Rough figures, taken from calculations and perturbed at random.

Method: approximate DFT-r2SCAN; property: association energy ((Mg_Hf–Sr_Hf)^2- formed from Mg_Hf^0 + Sr_Hf^2-, energy cost of separating the pair); structure: a pair made of Sr on the Hf site and Mg on the Hf site (Sr_Hf–Mg_Hf) in monoclinic HfO2 (remark: the host may rearrange around Mg_Hf–Sr_Hf(-2)); value: about 1.7 eV.
Here the association energy (Fermi level in the middle of the gap, energy cost of separating the pair) for Hf on In's site next to Sn on In's site in InGaZnO4 (P2/m, an ordered alloy) is given by approximate DFT-HSE06 as about -0.44 eV.
With exchange and correlation described by approximate DFT-r2SCAN, the association energy ((In_Ga–N_i)^0 formed from In_Ga^0 + N_i^0, energy cost of separating the pair) for In on Ga's site next to interstitial N in wurtzite GaN (P63mc) is -0.06 eV.
With the approximate DFT-r2SCAN functional, the association energy ((Ag_Zn–N_O)^- formed from Ag_Zn^- + N_O^0, energy cost of separating the pair) for a pair made of N on the O site and Ag on the Zn site (N_O–Ag_Zn) in OZn works out to about 0.2 eV.
Within the approximate DFT-HSE06 approximation, the association energy ((N_S–P_S)^0 formed from N_S^0 + P_S^- + h⁺, energy cost of separating the pair) for N on S's site next to P on S's site in 2H-MoS2 (P63/mmc) takes the value about 0.7 eV.
For the association energy ((N_O–N_O)^0 formed from N_O^0 + N_O^0, energy cost of separating the pair) of a pair made of N on the O site and N on the O site (N_O–N_O) in theta-Al2O3, approximate DFT-HSE06 yields 2.26 eV.
Turning to a pair made of a vacant O site and P on the Si site (Va_O–P_Si) in quartz (O2Si) (P3221, no. 154) (remark: the host may rearrange around P_Si–v_O(+2)), the approximate DFT-HSE06 association energy ((P_Si–Va_O)^2+ formed from P_Si^+ + Va_O^+, energy cost of separating the pair) amounts to 0.35 eV.
For a pair made of a native N interstitial and B on the Ga site (N_i–B_Ga) in GaN, we find the approximate DFT-r2SCAN association energy ((B_Ga–N_i)^2+ formed from B_Ga^0 + N_i^2+, energy cost of separating the pair) to be about 0.92 eV.
Turning to a pair made of a H interstitial and Ta on the Hf site (H_i–Ta_Hf) in ordered Hf0.5Zr0.5O2 (Pc, no. 7, an ordered alloy) (remark: some electrons of Ta_Hf–H_i(-3) may be the host's own), the approximate DFT-HSE06 association energy ((Ta_Hf–H_i)^3- formed from Ta_Hf^2- + H_i^-, energy cost of separating the pair) amounts to 0.78 eV.
Result for a pair made of a H interstitial and F on the O site (H_i–F_O) in hafnon (HfO4Si), approximate PBE0 level, association energy ((F_O–H_i)^2+ formed from F_O^+ + H_i^+, energy cost of separating the pair): -0.11 eV.
Approximate DFT-HSE06 association energy ((Ga_Si–O_C)^+ formed from Ga_Si^- + O_C^2+, energy cost of separating the pair) for a pair made of O on the C site and Ga on the Si site (O_C–Ga_Si) in 4H-CSi: 1.81 eV.
Turning to a pair made of Ga on the Ti site and Ga on the Ti site (Ga_Ti–Ga_Ti) in rutile O2Ti (remark: sensitive to the host's soft mode; Ga_Ti–Ga_Ti can rearrange into a lower defect), the approximate DFT-HSE06 association energy (Fermi level at the host's own trapped electron's level, energy cost of separating the pair) amounts to 0.07 eV.
The value we adopt for the approximate DFT-r2SCAN association energy ((Al_Si–Si_C)^0 formed from Al_Si^- + Si_C^+, energy cost of separating the pair) of a pair made of a Si antisite on the C site and Al on the Si site (Si_C–Al_Si) in 4H-CSi is about 0.6 eV.
In the approximate DFT-HSE06 description of B on Si's site next to S on Si's site in diamond cubic Si (Fd-3m), the association energy ((B_Si–S_Si)^0 formed from B_Si^- + S_Si^+, energy cost of separating the pair) is 0.58 eV.
Entry for a pair made of a vacant Si site and Sn on the Si site (Va_Si–Sn_Si) in alpha-quartz O2Si (remark: Sn_Si–v_Si(-1) can rearrange into a lower defect; Sn_Si–v_Si can rearrange into a lower defect): approximate DFT-r2SCAN association energy ((Sn_Si–Va_Si)^- formed from Sn_Si^0 + Va_Si^-, energy cost of separating the pair) = 2.9 eV.
Our approximate DFT-HSE06 estimate of the association energy ((C_Al–Zr_Al)^3- formed from C_Al^3- + Zr_Al^0, energy cost of separating the pair) for C on Al's site next to Zr on Al's site in α-Al2O3 (R-3c) (remark: C_Al–Zr_Al(-3) has rearranged away from the named sites; the host may rearrange around C_Al–Zr_Al(-3); the host may rearrange around C_Al(-3)) is about 2.66 eV.
